Estimated by a model fitted to DFT

ML-estimated r2SCAN+rVV10 gives a ThNi2(10-11) [P6/mmm]/InSe(0001) [P63/mmc] junction (remark: this method failed a lab check: work of separation) a work of separation (WoS) of 1.13 J/m2.
ML-estimated r2SCAN+rVV10 gives a Ti(10-11) [P63/mmc]/Y3Ge5(001) [Fdd2] junction a work of separation (WoS) of 3.44 J/m2.
ML-estimated r2SCAN+rVV10 predicts that a BaNiF6(11-20) [R-3m]/ScVO4(100) [I41/amd] junction has a work of separation (WoS) of 0.37 J/m2.
ML-estimated r2SCAN+rVV10 gives a W(100) [Im-3m]/MgB4(101) [Pnma] junction (remark: this method failed a lab check: work of separation) a work of separation (WoS) of 3.84 J/m2.
ML-estimated r2SCAN+rVV10 gives a MgH2(100) [P42/mnm]/GaO2H(100) [Pnma] junction a work of separation (WoS) of 1.6 J/m2.
ML-estimated r2SCAN+rVV10 predicts that a NaBr(100) [Fm-3m]/ZnGa2Te4(100) [I-4] junction has a work of separation (WoS) of 0.15 J/m2.
ML-estimated r2SCAN+rVV10 gives CuZn(110) on B-ended ZrB2(0001) (aluminium diboride structure) (remark: this method has passed no lab check, and failed one on pairs that react) an interfacial cleavage energy of 3.66 J/m2.
ML-estimated r2SCAN+rVV10 predicts that a Ta5Si3(101) [I4/mcm]/Ta6S(001) [C2/c] junction has a work of separation (WoS) of 4.8 J/m2.
ML-estimated r2SCAN+rVV10 predicts that a ZnF2(101) [P42/mnm]/RbTbSe2(10-14) [R-3m] junction has a work of separation (WoS) of 0.74 J/m2.
ML-estimated r2SCAN+rVV10 gives I4/mmm HfH2(101) on Pnnm Pd2B(010) a work of separation (WoS) of 2.23 J/m2.
ML-estimated r2SCAN+rVV10 predicts that a Bi2Se3(0001) [R-3m]/BiVO4(010) [C2/c] junction has a work of separation (WoS) of 0.27 J/m2.
ML-estimated r2SCAN+rVV10 gives a ZrSi2(001) [Cmcm]/TiC(100) [Fm-3m] junction a work of separation (WoS) of 2.63 J/m2.